{"compound": "monoclinic SrTeSe2", "space_group": "Pm", "system": "hydrogen interstitial defect (H(i)), optimal growth conditions for forming the defect", "method": "ML-r²SCAN+rVV10 with HSE06 band edges", "remark": "further charges may be stable", "formation energy with Fermi level in mid gap [eV]": 1.30}
{"compound": "orthorhombic Sc2W3O12", "space_group": "Pbcn", "system": "hydrogen interstitial defect (H(i)), optimal growth conditions for forming the defect", "method": "ML-r²SCAN with HSE06 band edges", "remark": "further charges may be stable", "formation energy with Fermi level in mid gap [eV]": 0.52}
{"compound": "monoclinic Ba3Si2As4", "space_group": "C2/c", "system": "selenium replacing arsenic (SeAs), optimal growth conditions for forming the defect", "method": "ML-r²SCAN+rVV10 with HSE06 band edges", "remark": "further charges may be stable", "formation energy with Fermi level in mid gap [eV]": 0.59}
{"compound": "monoclinic Li5TaO5", "space_group": "C2/m", "system": "thulium replacing lithium (TmLi), optimal growth conditions for forming the defect", "method": "ML-r²SCAN with HSE06 band edges", "remark": "further charges may be stable", "formation energy with Fermi level in mid gap [eV]": -1.03}